{"compound": "NaBiNiWO6", "space_group": "P21", "method": "ML-r2SCAN", "optical dielectric constant": 5.27}
{"compound": "monoclinic SrBiAuSe3", "space_group": "P2_1/m, monoclinic", "method": "ML-r²SCAN+rVV10", "E_f [eV atom⁻¹]": -0.92}
{"compound": "tetragonal La8Fe6Ni2Sb3As", "space_group": "P4/mmm, tetragonal", "method": "ML-r²SCAN+rVV10", "E_f [eV atom⁻¹]": -0.56}
{"compound": "glassy GaGeAsTe (atomic ratio Ga:Ge:As:Te = 25:7:18:50)", "method": "ML-r²SCAN+rVV10", "remark": "a learned potential made the glass", "mass density (ρ) [g/cm3]": 5.29}
{"compound": "monoclinic Ni4In3Ga2", "space_group": "C2/m, monoclinic", "method": "ML-r2SCAN", "plasma frequency ω_p [eV]": 5.13}
{"compound": "AgTa0.5Nb0.5O3/SrHf0.75Ti0.25O3 on NdScO3(001)", "method": "an ML model of a dielectric-dependent hybrid with spin–orbit coupling", "remark": "this method failed a lab check", "valence band offset ΔE_v (positive if lower in SrHf0.75Ti0.25O3) [eV]": 0.98}
{"compound": "WP2 on Ga2AsP(110)", "method": "ML-r2SCAN", "specific interfacial energy [J m-2]": 1.48}
{"compound": "triclinic S4MoO12", "space_group": "P1, triclinic", "method": "ML-r²SCAN+U", "conduction-band effective mass [mₑ]": 16.3}
{"compound": "glassy Y19.4Hf10.6Zr6.6O63.4", "method": "ML-r²SCAN+rVV10", "remark": "a learned potential made the glass", "ΔE_form [eV atom⁻¹]": -3.77}
{"compound": "tetragonal CaAl3Cu2PSe8", "space_group": "I-42m, tetragonal", "method": "ML-r²SCAN and r²SCAN+rVV10", "static dielectric constant κ": 10.0}
{"compound": "rhombohedral U6V7P3PdRu18", "space_group": "R-3, rhombohedral", "method": "ML-r2SCAN", "rigidity modulus [GPa]": 77}
{"compound": "rhombohedral LiTaO3", "space_group": "R-3, rhombohedral", "system": "(11-20) surface plane, from the bulk band edges", "method": "ML-HSE06", "ionization energy [eV]": 9.05}